Estimated by a model fitted to DFT

[estimated HSE06] θ-Al2O3, complex of a silver atom occupying an aluminum site and strontium on the aluminum site (remark: shallow levels aren't counted): energy of the -2/-3 transition above the valence band top = 2.97 eV